Surrogate-model predictions

Calculations on a Ga–O defect pair (Ga_In–O_P) in zinc-blende InP (F-43m) with ML-estimated HSE06 yield an E_b (neutral pair from neutral constituents, energy released on pairing) of 0.12 eV.
Calculations on a C–Li defect pair (C_Si–Li_i) in α-quartz O2Si (P3221) with ML-HSE06 yield an E_b ((C_Si–Li_i)[-1] from C_Si[0] + Li_i[-1], energy released on pairing) of 2.17 eV.